Surrogate-model predictions

surrogate HSE06 run on monoclinic ZrO2 (P2_1/c), tungsten incorporated on the zirconium sublattice adjacent to a carbon interstitial defect finished: complex binding energy (W_Zr (q = +1) + C_i (q = 0) → (W_Zr–C_i) (q = +1), positive means attraction) = 1.28 eV